Neural-network predictions for possibly hypothetical materials (not simulated directly)

With ML-r²SCAN+U, we obtain for monoclinic K₇Sr₂CoWAu₃O₈ (C2/m) a shear modulus of 18 GPa.

Calculations on rhombohedral Zr₅Al₆V₂SnPd₂ (R3m) with ML-r²SCAN yield a bulk modulus of 124 GPa.